Rough figures, taken from calculations and perturbed at random

Within approximate HSE06, the Y_Zr-Y_Zr pair in monoclinic ZrO2 is found to have a defect-pair binding energy for Y_Zr(-1) + Y_Zr(-1) → Y_Zr–Y_Zr(-2) of -0.2 eV. C on the O sublattice and one Al atom in place of a host Hf atom on neighbouring sites in HfZrO4 in Pc (an ordered alloy) was studied in approximate HSE06, where its energy of the +3/0 transition below the conduction band bottom equals 2.19 eV. Within approximate HSE06, Mg on Al's site next to N on O's site in rhombohedral LaAlO3 in R-3c (remark: Mg_Al–N_O(0) is lower with its parts further apart) is found to have a neutral binding energy of 1.38 eV. The Be_Ga substitutional defect paired with substitutional P on the N site at nearest-neighbour distance in wurtzite GaN was studied in approximate HSE06 (remark: Be_Ga–P_N(+5) can rearrange into a lower defect; Be_Ga–P_N(+5) has rearranged away from the named sites; Be_Ga–P_N(+5) may not be converged; Be_Ga–P_N can rearrange into a lower defect), where its +5/+1 transition level relative to the CBM (downward) equals 2.4 eV. A H atom at an interstitial site in zinc-blende ZnSe was studied in approximate HSE06, where its (+1/-1) level measured from the valence band maximum equals 1.84 eV. Substitutional Ta on the Hf site next to one S atom in place of a host O atom in m-HfO2 was studied in approximate HSE06 (remark: some electrons of S_O–Ta_Hf(-2) may be the host's own; a level of S_O–Ta_Hf may be missing), where its pair binding energy (S_O(-1) + Ta_Hf(-1) → S_O–Ta_Hf(-2)) equals 0.59 eV. The Al_B-C_N complex in bulk hexagonal BN was studied in approximate HSE06, where its binding energy with the Fermi level at the valence band's top equals 0.68 eV. Within approximate HSE06, the first-neighbour pair formed by a vacancy left by a missing O atom and B occupying one Si site in hafnon, HfSiO4 is found to have a binding energy at E_F = the valence band's top of 1.78 eV. Within approximate HSE06, a nearest-neighbor pair of a Cu_i interstitial and In at a Si site in silicon (remark: at or just beyond a band edge in HSE06) is found to have a position of the +1/0 level above the VBM of -0.36 eV. Within approximate HSE06, the B_Si-Be_Si pair in 4H-SiC is found to have a binding energy (positive if they attract) (B_Si(-1) + Be_Si(-1) → B_Si–Be_Si(-2)) of 0.21 eV. A single Sn atom replacing C immediately neighbouring one O atom in place of a host C atom in diamond was studied in approximate HSE06, where its charge-conserving binding energy for O_C(-1) + Sn_C(0) → O_C–Sn_C(-1) equals 4 eV. A Mg_Zn substitution beside fluorine in place of one oxygen atom in InGaZnO4 in P2/m (an ordered alloy) was studied in approximate HSE06, where its binding energy, neutral complex from neutral partners equals -0.4 eV.